formula; space group; case; theory; remark; result
Mg31RuC48; Cm; -; ML-r2SCAN meta-GGA; -; r2SCAN-calculated ε_inf 6.4
Ag3TaTe3Se; R3m; In on Ta's site; an ML model of the study of a defect (r2SCAN, against HSE06's band edges); further charges may be stable; defect formation energy for a midgap Fermi level, minimized over the allowed atomic chemical potentials 1.3 eV
In0.3125Ga0.6875P/Hg0.5Zn0.5S0.6875Se0.3125 on GaAs(001); -; -; ML-HSE06+SOC; this method failed a lab check; band offset VBM(In0.3125Ga0.6875P) − VBM(Hg0.5Zn0.5S0.6875Se0.3125) 0.3 eV
ordered Ba0.75Sr0.25O; Cmmm; Pm_Sr; ML-r2SCAN with HSE06 band edges; "further charges may be stable; 4f levels left out"; (1+/0) donor level above the valence band 3.4 eV
La2Bi4O9; Cmm2; -; ML-r2SCAN meta-GGA; -; r2SCAN-calculated ε_inf 5.4
BeGeAs2; P-4m2; -; ML-HSE06 hybrid DFT; -; predicted electronic band gap 0.7 eV
single-layer WSSe (S side down) in contact with purple plague (111); -; -; ML-r2SCAN+rVV10 with HSE06 band edges; this method failed a lab check; electron injection barrier 0.4 eV
single-layer tungsten disulfide with an amorphous Sc0.8Mg0.2O1.4 overlayer; -; -; ML-r2SCAN with hybrid band edges; "a learned potential made the glass; this method failed a lab check"; conduction band offset (Sc0.8Mg0.2O1.4 minus WS2) 2.6 eV
CoMnTa2O8; C2; -; ML-r2SCAN+U; -; hole effective mass m_h* 4 m0
amorphous Hf38Co28Ta25Al9 oxide; -; -; ML-r2SCAN with HSE06's shift; "a learned potential made the glass; this method failed a lab check"; predicted Tauc-plot optical bandgap 4.6 eV
Hf-Sc-Ta-Al-O glass (cation ratio Hf:Sc:Ta:Al = 45:29:17:9); -; -; ML-r2SCAN+rVV10; a learned potential made the glass; per-atom formation energy -3.6 eV atom⁻¹
Ag2BeGeSe4; I-4; As_Se; ML-HSE06 hybrid DFT; further charges may be stable; (0/1−) acceptor level above the valence band 0.9 eV
PbMo7Zr8O32; I-42m; (112) face; ML-r2SCAN meta-GGA; -; γ_surf 1.2 J/m^2
NiLa2Al2O7; I4/mmm; Co_Ni, Δμ at the growth limit of lowest defect ΔH_f; ML-r2SCAN with HSE06 band edges; further charges may be stable; formation energy (E_F = E_g/2) 0.3 eV
Ca2HfO4; Pbam; -; ML-r2SCAN+rVV10; -; predicted electronic band gap 4.4 eV
Sr2N2S; C2/c; (11-1) face; ML-r2SCAN meta-GGA; -; valence band maximum below the vacuum level 2.7 eV
amorphous Mo58Hf42 oxide; -; -; ML-r2SCAN+rVV10; a learned potential made the glass; per-atom formation energy -2.8 eV atom⁻¹
LaMgNi10; Pmmm; vacancy-mediated Ni self-diffusion, path: the easiest; ML-r2SCAN on a learned potential's paths; -; activation energy for migration 1.1 eV
K2LaPuO6; C2; -; ML-r2SCAN meta-GGA; -; m_e* 20 m0
Pd4InGe; Pmc21; (130) surface; ML-r2SCAN meta-GGA; -; γ_surf 1.3 J/m^2
Ga-In-Pb-O glass (cation ratio Ga:In:Pb = 52:38:10); -; -; ML-r2SCAN+rVV10; a learned potential made the glass; mass per unit volume 6.2 g cm⁻³
InSnSiP; Pmc21; -; ML-r2SCAN+rVV10; without LO-TO splitting; highest optical phonon frequency at Γ 421 cm⁻¹
Li2PdO2; Immm; H_i; ML-HSE06 hybrid DFT; further charges may be stable; (0/1−) acceptor level above the valence band 2.5 eV
ordered Al0.25Ga0.75P; I-42m; -; ML-r2SCAN meta-GGA; -; predicted electronic band gap 1.8 eV